# Neural-network predictions for known or invented materials (not calculations)

trigonal AcLuZn2Au3 [P-3m1, no. 164]; ML-r2SCAN; formation energy per atom -0.70 eV/atom
monoclinic CeMgN2 [C2/m, no. 12], Ce interstitial (Ce(i)); ML-HSE06 (remark: further charges may be stable); ε(0/-1) − E_v 2.13 eV
monolayer MoSi2N4 on RuAl(110); ML-r²SCAN+rVV10; unrelaxed W_sep 0.42 J/m2
orthorhombic La3TaNb2Si9 [Imm2, no. 44]; ML-r2SCAN; modulus of elasticity in shear 78 GPa
monoclinic Be3SrP2Br2 [Cm, no. 8]; ML-HSE06; estimated band gap E_g 2.57 eV
tetragonal Nb5GaIr2 [I4/mcm, no. 140], Ga–Ir antisite pair, charge: 0; ML-r2SCAN; formation energy of a close antisite pair 0.59 eV
rhombohedral MnRh5Ga4 (01-12) surface [R-3m, no. 166]; ML-r2SCAN; WF 4.56 eV
crystalline AuMo/a-Al2O3 gate stack; ML-r2SCAN (remark: a learned potential made the glass; this method failed a lab check); Φ_m,eff 4.64 eV